Estimates for ideal, clean interfaces

hexagonal Nb$_{2}$AlC(0001) deposited on tetragonal FePt(100) | ML-r²SCAN+rVV10 | interfacial work of separation: 5.2 J m-2
tetragonal NbGa$_{3}$(101) deposited on tetragonal MnIr(110) | ML-r²SCAN+rVV10 | interfacial work of separation: 3.9 J m-2